Machine-learning estimates, not calculations

Crystal & Method & Remark & Work of separation [J/m²] \\
\hline
Al(001)/YTaO$_{4}$($\bar{1}$11) interface & ML-r2SCAN+rVV10 & this method failed a lab check: a work of adhesion's change between two substrates & 0.8 \\
P63/mcm Ti5Si3(10-11) on Cmmm Nb5B6(010) & ML-r2SCAN+rVV10 & - & 4.7 \\
ScS(100) (Fm$\bar{3}$m)/Ca$_{2}$Al$_{2}$O$_{5}$(110) (Ima2) & ML-r2SCAN+rVV10 & this method failed a lab check: work of separation & 0.9 \\
TbMg(100) (Pm$\bar{3}$m)/BaMg$_{2}$As$_{2}$(0001) (P$\bar{3}$m1) & ML-r2SCAN+rVV10 & this method failed a lab check: work of separation & 1.6 \\
NiSb$_{2}$(101) (Pnnm)/BaTiF$_{6}$(11$\bar{2}$0) (R$\bar{3}$m) & ML-r2SCAN+rVV10 & this method failed a lab check: work of separation & 0.3 \\
Au(111) (Fm$\bar{3}$m)/Ba$_{2}$ZrS$_{4}$(001) (I4/mmm) & ML-r2SCAN+rVV10 & this method failed a lab check: work of separation & 0.9 \\
Ni$_{2}$Ge(100) (Pnma)/Pd$_{4}$S(001) (P$\bar{4}$2$_{1}$c) & ML-r2SCAN+rVV10 & - & 3.6 \\
W(110) (Pm$\bar{3}$n)/Cs$_{2}$SnCl$_{6}$(110) (Fm$\bar{3}$m) & ML-r2SCAN+rVV10 & this method failed a lab check: work of separation & 1.3 \\
Nb$_{2}$C(201) (Pnma)/TiC(100) (Fm$\bar{3}$m) & ML-r2SCAN+rVV10 & - & 3.9 \\
P6/mmm NdGa2(10-11) on P-421m BaSe3(100) & ML-r2SCAN+rVV10 & this method failed a lab check: work of separation & 2 \\
Ti$_{3}$AlC$_{2}$(0001) (P6$_{3}$/mmc)/NbIr(101) (P4/mmm) & ML-r2SCAN+rVV10 & - & 4.6 \\
TaAs(103) (I4$_{1}$md)/Fe$_{3}$Al(111) (Fm$\bar{3}$m) & ML-r2SCAN+rVV10 & - & 2.8 \\
NbN(10$\bar{1}$1) (P$\bar{6}$m2)/SrPd$_{2}$(110) (Fd$\bar{3}$m) & ML-r2SCAN+rVV10 & - & 2.9 \\
YGa$_{2}$(0001) (P6/mmm)/Zr$_{2}$Ni(110) (I4/mcm) & ML-r2SCAN+rVV10 & - & 3.6 \\
Cs$_{2}$S$_{3}$(010) (Cmc2$_{1}$)/SrTiO$_{3}$(100) (Pm$\bar{3}$m) & ML-r2SCAN+rVV10 & - & 0.6 \\
F-43m BN(110) on Pna21 ZnSiN2(010) & ML-r2SCAN+rVV10 & - & 1.1 \\